Li₂V₆O₁₃ (C2/m, #12) was studied in ML-r2SCAN+U, where its log-log slope of magnetic moment versus volume equals 0.23. Within ML-r²SCAN, AlFePtSn (F4̄3m, #216) is found to have a log-log slope of magnetic moment versus volume of 0.91. Fe8H (I4/mmm) was studied in ML-r²SCAN, where its log-log slope of magnetic moment versus volume equals 0.52. Within ML-r²SCAN, La₂Co₄Ge₃Zn (P4mm, #99) is found to have a log-log slope of magnetic moment versus volume of 1.63. Within ML-r²SCAN, V₄Cr₂Ga₃C₃ (C2/c, #15) is found to have a log-log slope of magnetic moment versus volume of 2.85. MgCoNbO₆ (P3̄1c, #163) was studied in ML-r2SCAN+U, where its log-log slope of magnetic moment versus volume equals 0.82. TmRu₆Sn₆ (P6/mmm, #191) was studied in ML-r²SCAN (remark: 4f moments left out), where its log-log slope of magnetic moment versus volume equals 4.34. NbPd₅Cu₄ (P4/mmm, #123) was studied in ML-r²SCAN, where its log-log slope of magnetic moment versus volume equals 3.11.